Crystal  Space group  Case  Method  Remark  Result
tetragonal Pd5GeAs  P4/mmm, #123  -  ML-r2SCAN  -  bulk modulus 167 GPa
trigonal MnSn2SeCl5F2  P3_221, #154  -  ML-r2SCAN+U  -  hole effective mass 2.08 m_e
(211) tetragonal RhIrGa4 surface  I4_1/amd, #141  -  ML-r2SCAN  -  work function φ 4.46 eV
monoclinic Sn2P2S6 (tin hypothiodiphosphate)  Pc, #7  -  ML-HSE06  -  electronic part of the relative permittivity (ε_el) 6.56
rhombohedral AgMgCl3  R-3, #148  -  ML-r2SCAN+rVV10  -  formation energy from the elements -1.59 eV per atom
monoclinic YSrZr3N5  C2/m, #12  -  ML-PBEsol  -  formation energy from the elements -1.72 eV per atom
rhombohedral Os4CuSi3  R3, #146  -  ML-r2SCAN  -  shear modulus 87 GPa
Dy deposited on c-BN(001)  -  -  ML-r2SCAN  -  specific interfacial energy 0.88 J m⁻²
Y3B5O12  P4/nmm  -  ML-HSE06  -  electronic part of the relative permittivity (ε_el) 3.28
monoclinic Ca3Ge4  C2/m, #12  -  ML-PBEsol+SOC  -  electron-phonon resistivity at 300 K 68 μΩ-cm
Fm-3m AgCl(110) grown on P-3m1 SrMg2As2(10-11)  -  -  ML-r2SCAN+rVV10 with HSE06 band edges  -  barrier height for holes going from AgCl to SrMg2As2 -1.40 eV
monoclinic Cs3Sr2UTe6  C2/m, #12  U-site Co, under the most favorable growth conditions for the defect  ML-r2SCAN+rVV10 with HSE06 band edges  further charges may be stable  defect formation energy at mid-gap 1.89 eV
C15H19CoO  P-1  (001) surface  ML-r2SCAN+rVV10  -  IP 3.81 eV
trigonal Nb4Fe8C3O3  P-3m1, #164  -  ML-r2SCAN  -  estimated band gap 0.00 eV
LuMo on amorphous SiO2  -  -  ML-r2SCAN  a learned potential made the glass; this method failed a lab check  EWF 3.32 eV
tetragonal YCu2W2  I4/mmm, #139  -  ML-r2SCAN  -  electron-phonon resistivity at 300 K 21.3 μΩ-cm
monoclinic RaHf(AsO4)2  C2/m, #12  at a temperature of 300 K  ML-r2SCAN  -  isotopically pure κ_ph 1.30 W/mK
(131) orthorhombic MgPt2RhO6 surface  Cmmm, #65  -  ML-r2SCAN  -  work function φ 5.51 eV
orthorhombic Pa6Zn3Sn6MoIr2  Imm2, #44  -  ML-r2SCAN  -  estimated band gap 0.00 eV
YPt2Ga3  C2/m  (112) surface  ML-r2SCAN  -  surface formation energy 1.19 J m⁻²
Fm-3m Co2FeSi(111)/P-3m1 La2O2S(0001)  -  -  ML-r2SCAN+rVV10 with HSE06 band edges  this method failed a lab check  Schottky barrier Φ_n 1.14 eV
orthorhombic EuAu3In3  Pmmn, #59  -  ML-r2SCAN  -  intraband plasma frequency 4.09 eV
Re2P deposited on AlN(0001)  -  -  ML-r2SCAN with HSE06 band edges  this method failed a lab check  Schottky barrier Φ_n 2.25 eV
Sc2GaS  Cmcm  (112) surface  ML-r2SCAN+rVV10  -  work function φ 3.62 eV
TiH2 deposited on AlGaAs2(001)  -  -  ML-r2SCAN with HSE06 band edges  this method failed a lab check  Schottky barrier Φ_n 0.75 eV
cubic Ti (titanium)  Fm-3m, #225  dilute Bi impurity  ML-r2SCAN  -  enthalpy of solution from the pure element -0.53 eV
Al3Sc(111) bonded to bixbyite-structured Sc2O3(110)  -  -  ML-r2SCAN+rVV10  this method failed a lab check  ideal work of separation 1.14 J m⁻²
In0.5Al0.0625Ga0.4375As/Ga0.3125In0.6875As interface, strained to InP (001)  -  -  ML-HSE06+SOC  this method failed a lab check  barrier height for electrons going from In0.5Al0.0625Ga0.4375As to In0.6875Ga0.3125As -0.18 eV
tetragonal Ta6Ir2Os6C5  I-4m2, #119  -  ML-r2SCAN  -  electron-phonon resistivity at 300 K 37.6 μΩ-cm
monoclinic LiCuF4  P2_1/c, #14  -  ML-r2SCAN  -  shear modulus 28.5 GPa
Rb3YU2Te6  C2/m  temperature: 300  ML-r2SCAN+rVV10  -  isotopically pure average lattice thermal conductivity at 300 K (r2SCAN, BTE) 2.16 W/mK
tetragonal NaCuSe  P4/nmm, #129  -  ML-r2SCAN  -  ε(0) 14.8